Values estimated by a neural network for known or invented materials (not first-principles results):

Within ML-r2SCAN+U on a learned potential's paths, O migration by the vacancy mechanism in Sr3ZnMn2W2O12 (P-1) (charge: -2, path: the easiest) is found to have a diffusion energy barrier of 0.91 eV. Al migration by the vacancy mechanism in In24Al8AsP31 (Fddd) (charge: 1, path: the easiest) was studied in ML-HSE06 on a learned potential's paths, where its diffusion energy barrier equals 2.34 eV. Calcium vacancy migration in calcium plutonium nitride CaPuN₂ (#166) (ion charge: 2, path: the easiest) was studied in ML-HSE06 on a learned potential's paths, where its diffusion energy barrier equals 1.62 eV. Within ML-r2SCAN on a learned potential's paths, nickel interstitial migration in nickel germanide NiGe₄ (#123) (path: the easiest) is found to have a diffusion energy barrier of 0.57 eV.